Compound, Symmetry, Functional, Mean sound speed [km/s]
CuLa2Se5Y, P2_1, ML-r²SCAN, 2.62
C6La3Mn2, P6_3/m, ML-r²SCAN, 2.89
Ca2Cd2KSb3, Pnma, ML-r²SCAN+rVV10, 2.37
Ca4Sb3, I-43d, ML-r²SCAN, 2.48